Output of a DFT surrogate for materials that may not exist.

When SnSi2O6 (C2/c) is calculated with ML-HSE06, the optical permittivity ε_opt is 2.82.

We ran ML-r²SCAN with HSE06 band edges on Cd on the Se site (CdSe) in CdBeSe2 (I-42d) (remark: further charges may be stable) and found that its (0/-) level relative to the valence band maximum is 2.56 eV.

We ran ML-r²SCAN+rVV10 with HSE06 band edges on the SiO2 (100) (P4_12_12)/trigonal Li2ZrF6 (10-10) heterojunction, lattice match 2 and found that its hole barrier from the film into the substrate is 2.17 eV.

When Sr3Ir2P4 (C2/m) is calculated with ML-r2SCAN, the estimated Eg is 0.00 eV.

We ran ML-r²SCAN+rVV10 with HSE06 band edges on the SnSe2 monolayer/PdBi2 interface (remark: this method failed a lab check) and found that its n-type barrier height is 0.08 eV.

We ran ML-r2SCAN on Ca2TaPt7Ge3 (I-4m2) and found that its K0 is 155 GPa.

When Sb4As2Pb3S14 (P2_13) is calculated with ML-r²SCAN+rVV10, the shear modulus of elasticity is 12.2 GPa.

When melt-quenched amorphous Al27.9Si9.2B1.1O61.8 is calculated with ML-r2SCAN (remark: a learned potential made the glass), the total dielectric constant (electronic + ionic) is 7.17.

We ran ML-r²SCAN+rVV10 with HSE06 band edges on trigonal SiO2 (10-10) contacted by hexagonal Ti (0001), lattice match 2 (remark: this method failed a lab check) and found that its n-type barrier height is 2.49 eV.

When an In0.0625Al0.9375As0.5P0.5/In0.125Ga0.875As0.25P0.75 heterostructure, pseudomorphic on Si0.75Ge0.25(001) is calculated with ML-HSE06 with spin–orbit coupling (remark: this method failed a lab check), the electron barrier from the first layer into the second layer is 0.35 eV.

When the CuAu (101)/MgWO4 (−111) interface is calculated with ML-r²SCAN+rVV10 (remark: this method failed a lab check), the reversible work per unit area to separate the interface into two free surfaces is 0.63 J/m2.

We ran ML-r2SCAN on the Sr impurity in Cu at T = 600 K and found that its grain boundary segregation free energy is -1.97 eV.